Estimated by a model fitted to DFT

Calculations on the nearest-neighbour pair of Mg on the Si sublattice and substitutional Cl on the Si site in 4H-SiC (P63mc) with surrogate HSE06 yield a defect-pair binding energy for Cl_Si(0) + Mg_Si(-2) → Cl_Si–Mg_Si(-2) of 0.84 eV.

With estimated HSE06, we obtain for a complex of Na occupying one Hf site and one Sr atom in place of a host Hf atom at nearest-neighbour separation in polar orthorhombic HfO2 (Pca21) (remark: shallow levels aren't counted) a transition level above valence band (-3/-5) of 2.22 eV.